Estimated by a model fitted to DFT

baddeleyite-type HfO₂, Mn-H pair (Mn_{Hf}–Hᵢ) by ML-predicted HSE06 (remark: shallow levels aren't counted) -> (-2/-3) thermodynamic transition level below the conduction band edge 0.74 eV
alpha-quartz O₂Si (P3₂21), Sn-C pair (Sn_{Si}–Cᵢ) by ML-predicted HSE06 (remark: shallow levels aren't counted) -> (-1/-2) thermodynamic transition level above the valence band edge 5.71 eV
beta-Ga₂O₃ (C2/m), Ti-W pair (Ti_{Ga}–W_{Ga}) by ML-HSE06 -> pairing energy (Ti_{Ga}⁺¹ + W_{Ga}⁺² ⇌ (Ti_{Ga}–W_{Ga})⁺³, positive means attraction) -0.68 eV
hexagonal La₂O₃ (P-3m1), Si-Zn pair (Si_{La}–Zn_{La}) by ML-HSE06 -> pairing energy (EF at the CBM, positive means attraction) 0.43 eV
3C-CSi (F-43m), diffusion of C-site Ti via C vacancies, doubly positive by ML-estimated r2SCAN -> migration barrier 6.01 eV
2H-Se₂W, Ta-Zn pair (Ta_{W}–Zn_{W}) by ML-HSE06 -> pairing energy (Ta_{W}⁻¹ + Zn_{W}⁻¹ ⇌ (Ta_{W}–Zn_{W})⁻², positive means attraction) -0.25 eV
tungstenite (S₂W) (P6₃/mmc), As-Re pair (As_{S}–Re_{W}) by ML-HSE06 -> pairing energy (As_{S}⁻¹ + Re_{W}⁺¹ ⇌ (As_{S}–Re_{W})⁰, positive means attraction) 0.67 eV
β-N₄Si₃ (P6₃/m), La-P pair (La_{Si}–P_{Si}) by estimated HSE06 -> pairing energy (neutral defects, positive means attraction) 4.6 eV